Calculated results with some random noise added

HfO2 (P21/c), Sr_Hf with a neighbouring V_Hf with charge -6, monoclinic / approximate r2SCAN (remark: The guest and the vacancy have formal charges of one sign, so they may repel, and be kept together only by the definition) / migration barrier (within the (1 0 0) plane) 3.54 eV